Surrogate-model predictions for known or invented materials (not calculations)

film of Cs₂S₃(010) [Cmc2₁] on Al₂O₃(0001) [R3̄c]
functional: ML-r²SCAN+rVV10
remark: this method failed a lab check
interfacial work of separation: 0.88 J m⁻²

Im-3m Mo(110) on Pmc21 AlInN2(010) [wurtzite (10-10)]
functional: ML-r²SCAN+rVV10
remark: this method failed a lab check
interfacial work of separation: 3.11 J m⁻²

P63mc MoN(10-10) on Pm-3m BaSnO3(100)
functional: ML-r²SCAN+rVV10
remark: this method failed a lab check
interfacial work of separation: 2.48 J m⁻²

film of TlBiTe₂(101̄4) [R3̄m] on WS₂(0001) [P6₃/mmc], lattice match 2
functional: ML-r²SCAN+rVV10
remark: this method failed a lab check
interfacial work of separation: 0.30 J m⁻²

film of Hf₅Si₃(0001) [P6₃/mcm] on Si(110) [Fd3̄m], lattice match 4
functional: ML-r²SCAN+rVV10
remark: this method failed a lab check
interfacial work of separation: 3.20 J m⁻²

film of BiOCl(001) [P4/nmm] on ScAl₃(110) [Pm3̄m]
functional: ML-r²SCAN+rVV10
remark: this method failed a lab check
interfacial work of separation: 0.73 J m⁻²

film of TiO₂(100) [P4₂/mnm] on Ba₃SiO₅(001) [I4/mcm]
functional: ML-r²SCAN+rVV10
remark: this method failed a lab check
interfacial work of separation: 1.35 J m⁻²

film of NaLuS₂(101̄4) [R3̄m] on ZnGa₂O₄(110) [Fd3̄m]
functional: ML-r²SCAN+rVV10
remark: this method failed a lab check
interfacial work of separation: 1.09 J m⁻²

film of ScSi(001) [Cmcm] on AlInN₂(100) [Pmc2₁] [wurtzite (11-20)]
functional: ML-r²SCAN+rVV10
remark: this method failed a lab check
interfacial work of separation: 2.18 J m⁻²

film of Pd₁₃Te₃(100) [Fd3̄m] on Y₂Ge₂O₇(001) [P4₃2₁2]
functional: ML-r²SCAN+rVV10
remark: this method failed a lab check
interfacial work of separation: 0.99 J m⁻²

Fm-3m Ag(111) on P4/nmm LaSF(001), fit 2
functional: ML-r²SCAN+rVV10
remark: this method failed a lab check
interfacial work of separation: 0.79 J m⁻²

F-43m BeS(100) on R-3m Sb(0001)
functional: ML-r²SCAN+rVV10
remark: this method failed a lab check
interfacial work of separation: 0.47 J m⁻²